RbKIn₂Te₄ (rubidium potassium indium telluride) [I422, No. 97] | ML-r²SCAN+rVV10 | ΔE_f -0.88 eV/atom
intermetallic Zn₃Ba [Cmcm, No. 63] | ML-r2SCAN meta-GGA | orientation-averaged linear expansion coefficient α(300 K) 23.2 ppm/K
GaN [Pbca], Si on N's site | an ML model of the study of a defect (r²SCAN, against HSE06's band edges) (remark: further charges may be stable) | defect formation energy at mid-gap under the most favorable growth conditions 6.18 eV
CrCo3Ni4 [I4/mmm] | ML-r2SCAN meta-GGA | bulk modulus B_0 197 GPa
RbSmS₂(0001) deposited on CuGaS₂(101) | ML-r²SCAN+rVV10 with HSE06 band edges (remark: 4f levels left out) | valence band discontinuity ΔE_v (positive if higher in RbSmS₂) 1.76 eV
URbH₂Br₈ [P1̄, No. 2] | ML-HSE06 hybrid DFT | predicted VBM–CBM gap 2.95 eV
intermetallic ThMo(111) surface [Cmcm, No. 63] | ML-r²SCAN+rVV10 | γ_surf 1.48 J/m2
Na₂Si₂As₂P [P1, No. 1] | ML-r2SCAN meta-GGA | average lattice thermal conductivity κ_L at 300 K without isotope scattering (Boltzmann transport equation, r2SCAN) 1.06 W m⁻¹ K⁻¹
intermetallic Zn₂₂GaAg₃Pd₄ [P4/mmm, No. 123] | ML-r2SCAN meta-GGA | modulus of rigidity 32.3 GPa
tetragonal MoO₂(100) deposited on SrSe(100), fit 2 | ML-r²SCAN+rVV10 with HSE06 band edges (remark: this method failed a lab check) | electron Schottky barrier 2.64 eV
Ge₈Bi₇Sb [P6₃/mmc, No. 194] | ML-r2SCAN meta-GGA | predicted VBM–CBM gap 0.00 eV
silver chromium diselenide [I4̄2d, No. 122], Ag vacancy | ML-HSE06 hybrid DFT (remark: further charges may be stable) | charge-state transition level (1−/0) referenced to the VBM 0.09 eV